Machine-learning estimates for possibly hypothetical materials:

When single-layer PtSe₂ on an Au(111) electrode is calculated with ML-r2SCAN+rVV10 with HSE06 band edges (remark: this method failed a lab check), the electron barrier is 0.8 eV.